Surrogate-model predictions

ML-predicted HSE06 run on elemental silicon (Si) in Fd3̄m, #227, vacancy-assisted diffusion of substitutional Ni on Si sites, diamond-cubic, net charge 0 finished: migration barrier = 1.32 eV
surrogate r²SCAN run on titanium (Ti) in P6₃/mmc, #194, vacancy-assisted diffusion of substitutional Na on Ti sites, hcp finished: migration barrier = 1.07 eV
ML-r²SCAN run on red copper oxide (Cu₂O) in Pn3̄m, #224, Pd diffusing interstitially, cuprite, net charge 0 finished: migration barrier = 0.59 eV
ML-predicted HSE06 run on InGaAs2 in P-4m2, Pd migration by the interstitial mechanism, ordered zinc-blende, charge +2 finished: migration barrier = 0.55 eV
estimated r²SCAN run on zirconium(IV) oxide (ZrO₂) in P4₂/nmc, #137, Ga diffusing interstitially, tetragonal, singly negative finished: migration barrier = 1.25 eV
ML-r²SCAN run on tantalum(IV) carbide (TaC) in Fm3̄m, #225, vacancy-assisted diffusion of substitutional Zn on Ta sites, rock-salt finished: migration barrier = 4.36 eV
estimated HSE06 run on yttrium(III) fluoride (YF₃) in Pnma, #62, Ge diffusing interstitially, orthorhombic, doubly positive finished: migration barrier = 1.38 eV
estimated r²SCAN run on carborundum (SiC) in F4̄3m, #216, Co diffusing interstitially, 3C, triply positive finished: migration barrier = 3.44 eV
ML-HSE06 run on zirconium(IV) silicate (ZrSiO₄) in I4₁/amd, #141, vanadium diffusing interstitially, zircon-type, doubly positive finished: migration barrier = 0.95 eV
estimated HSE06 run on germanium (Ge) in Fd3̄m, #227, Si diffusing interstitially, diamond-cubic, net charge 0 finished: migration barrier = 0.68 eV
ML-estimated HSE06 run on germanium(IV) oxide (GeO₂) in P4₂/mnm, #136, Ca diffusing interstitially, rutile, doubly positive finished: migration barrier = 0.45 eV
surrogate HSE06 run on silicon(IV) oxide (SiO₂) in P3₂21, #154, vacancy-assisted diffusion of substitutional I on O sites, α-quartz, singly positive finished: migration barrier = 4.94 eV
ML-predicted r²SCAN run on aluminium arsenide (AlAs) in F4̄3m, #216, Ge diffusing interstitially, zinc-blende, singly positive finished: migration barrier = 1.16 eV
estimated r²SCAN run on ZnSe in F-43m, Al migration by the interstitial mechanism, zinc-blende, charge -1 finished: migration barrier = 1.02 eV
ML-estimated r²SCAN run on Ga2O3 in C2/m, Mn migration by the interstitial mechanism, β-phase, charge +1 finished: migration barrier = 0.32 eV
surrogate r²SCAN run on hafnium(IV) oxide (HfO₂) in P2₁/c, #14, vacancy-assisted diffusion of substitutional Ni on Hf sites, monoclinic, doubly positive finished: migration barrier = 3.33 eV
surrogate HSE06 run on Si2N2O in Cmc21, Ru migration by the interstitial mechanism, orthorhombic, charge +2 finished: migration barrier = 0.87 eV
surrogate r²SCAN run on trisilicon tetranitride (Si₃N₄) in P6₃/m, #176, Zn diffusing interstitially, β-phase, net charge 0 finished: migration barrier = 0.14 eV
ML-estimated HSE06 run on moly disulfide (MoS₂) in P6₃/mmc, #194, P diffusing interstitially, bulk 2H, triply positive finished: migration barrier = 1.34 eV
surrogate r²SCAN run on boron nitride (BN) in P6₃/mmc, #194, Co diffusing interstitially, hexagonal, net charge 0 finished: migration barrier = 0.16 eV
estimated r²SCAN run on platinum (Pt) in Fm3̄m, #225, vacancy-assisted diffusion of substitutional Li on Pt sites, fcc finished: migration barrier = 1.04 eV
ML-r²SCAN run on Ir in Fm-3m, Ga migration by the vacancy mechanism, fcc, on Ir's site, paired with a vacancy of Ir finished: migration barrier = 2.35 eV
surrogate r²SCAN run on zinc telluride (ZnTe) in F4̄3m, #216, Ta diffusing interstitially, zinc-blende, doubly positive finished: migration barrier = 1.56 eV
ML-r²SCAN run on aluminum(III) oxide (Al₂O₃) in R3̄c, #167, Ru diffusing interstitially, corundum, triply positive finished: migration barrier = 4.1 eV